Rough figures, taken from calculations and perturbed at random

crystal & system & theory & remark & trap level Et − Ev (0/-1) [eV] \\
\hline
m-hafnium oxide & F at an interstitial site (Fᵢ) & approximate HSE06 hybrid DFT & the host may rearrange around F_i(0); F_i can rearrange into a lower defect & 1.07 \\